Learned estimates of DFT results (not first-principles results):

Dy(OH)<sub>2</sub>Cl (space group No. 11) | ML-GW (G0W0@r2SCAN) (remark: 4f levels left out) | predicted E<sub>gap</sub>: 7.7 eV